Machine-learned estimates follow: all values approximate what the named method would give, and none is a calculation or measurement. Some random noise has been added.

Next is the P-on-O substitution next to substitutional As on the Zn site in wurtzite ZnO, where estimated HSE06 puts the neutral-pair binding energy (positive when the pair is more stable than its separate neutral parts) at 2.3 eV.
With the estimated r2SCAN+rVV10 functional, the relaxed interfacial work of separation for LaAlO3(11-20) (rhombohedral perovskite structure) covered first with P at a dose of 1.4e15 cm^-2 and then with W(110) (remark: this method failed a lab check: a work of adhesion's change between two substrates) works out to about 0.6 J/m2.
The short answer is that the estimated r2SCAN+rVV10 separation energy per unit area (after relaxation, impurity kept on the side that minimizes the energy) for the TiN(001)/WC-ended W2C(110) (ζ-Fe2N structure) stack with 11.3 Cl atoms per square nanometre between the layers (remark: this method has passed no lab check, and failed one on pairs that react) is 1.81 J/m².
When a single H atom replacing O with Bi on the Sn sublattice as its nearest neighbour in litharge-type SnO is treated with estimated HSE06, the binding energy (separated minus paired, all defects neutral) is 0.2 eV.
The estimated r2SCAN functional places the relaxed separation energy per unit area for ReB2(10-10) (rhenium diboride structure) covered first with N at an areal density of 9.3 nm^-2 and then with Au(001) (remark: not checked against measurements) at 0.53 J/m2.
The estimated r2SCAN result for the interface segregation energy (lowest-energy interface site minus semiconductor bulk site) of the F_i defect at the Si(111) face beneath a layer of Hf5Ge3 (remark: an idealized interface) is about -2.0 eV.
Turning to O occupying one S site and Te occupying one S site on neighbouring sites in monolayer WS2 (remark: all defects neutral), the estimated HSE06 pairwise binding energy amounts to 0.6 eV.
This section concerns Ge (Fd-3m) containing the Ag interstitial attached to the P3V complex, whose interstitial trapping energy (energy before capture minus energy after, neutral charge states throughout) in estimated HSE06 is 3.99 eV.
Modelling Hf at a site normally held by N next to the Li_i defect in orthorhombic Si2N2O with estimated HSE06, one finds that the neutral complex binding energy is 3.9 eV.
Density functional theory with estimated r2SCAN puts the work of separation (relaxed separated slabs minus the joined interface, per unit area, with the impurity on its preferred side) for the Sn(100)-on-rhenium diboride-type ReB2(11-20) interface carrying an amount of N equivalent to 0.83 ML (remark: not checked against measurements) at about 0.92 J/m².
